Values estimated by a neural network for known or invented materials (not calculations).

With ML-r2SCAN, we obtain for MgMoPt6 (P4/mmm) a K_0 of 241 GPa.